Estimates, from a fitted model

For each compound: ML-estimated modulus of rigidity [GPa]; ML-estimated formation enthalpy [eV/atom]
Pd₄Sb₈.₆₁Sn₃.₃₉ is 29.9 -0.35
NO3 (space group Pm-3m) is 10.6 0.08
Br₂O₅ is 11.4 0.03
NiMo₀.₉₇P₀.₀₃O₄ (space group P2/c) is 54 -1.79
Cr₂ReSbO₈ is 93 -1.94
Hf₀.₉₅Zr₀.₀₅C₀.₉₆₇ (space group Fm3̄m) is 191 -1.09
K2MgSi1.5Ge3.5O12 (space group Ia-3d) is 48.7 -2.43
Nb₀.₀₆Al₂₀.₂V₁.₉₄ is 46.0 -0.14